Estimates, from a fitted model

Columns: ML-estimated elastic constant C11 [GPa]; ML-estimated Debye characteristic temperature [K]; ML-estimated melting temperature [K]; ML-estimated highest phonon frequency [cm⁻¹]; ML-estimated mean atomic volume [Å³]
LuGa₂Fe₂C is 232 340 1500 583 13.76
Re₀.₇Mo₀.₃O₃ is 310 330 1200 974 14.45
P2Se2O3 is 31.1 210 520 1128 20.8
EuBr2 is 51 160 1000 146 31.8
Sn₀.₄Pb₀.₆Cl₄ is 20.7 140 410 360 30.5
CaAl₃ [Pm3̄m] is 113 470 1300 311 20.4
TmSI is 65 170 1700 300 31.9
Sm2Ti2Si2O11 is 231 550 1800 1026 11.85